Machine-learning estimates for materials that may not exist

[ML-r²SCAN] FeTa6Sn6 (#191): DOS at the Fermi level = 0.40 per eV per atom
[ML-r²SCAN] Cr3Ti2Pt3 (#193): DOS at the Fermi level = 0.59 per eV per atom
[ML-r²SCAN] CeRhAl (#62): DOS at the Fermi level = 1.0 per eV per atom
[ML-r²SCAN] Ba8Ti2Zn4PtAu (P1): DOS at the Fermi level = 0.7 per eV per atom
[ML-r²SCAN] BaV4C4 (#111): DOS at the Fermi level = 0.45 per eV per atom
[ML-r²SCAN] Ba2Nd15Hf9ZnN25 (#148): DOS at the Fermi level = 0.22 per eV per atom
[ML-r²SCAN] Hf2Pt3 (#43): DOS at the Fermi level = 0.45 per eV per atom
[ML-r²SCAN] ScSiRuP2 (#119): DOS at the Fermi level = 0.33 per eV per atom
[ML-r2SCAN+U] CuCoO3 (#36): DOS at the Fermi level = 0.21 per eV per atom
[ML-r²SCAN] Ca2RhSi (Amm2): DOS at the Fermi level = 0.46 per eV per atom
[ML-r²SCAN] Ti6MnTe2 (#189): DOS at the Fermi level = 0.69 per eV per atom
[ML-r²SCAN] Ba5Ni4 (C2/m): DOS at the Fermi level = 0.7 per eV per atom
[ML-r²SCAN] ScRh2B3 (#63): DOS at the Fermi level = 0.30 per eV per atom
[ML-r²SCAN] KBaNbMoO6 (P-43m): DOS at the Fermi level = 0.16 per eV per atom
[ML-r²SCAN] Ca18La2Mg3Te (#38): DOS at the Fermi level = 0.8 per eV per atom
[ML-r²SCAN] PdCoSb (#129): DOS at the Fermi level = 0.24 per eV per atom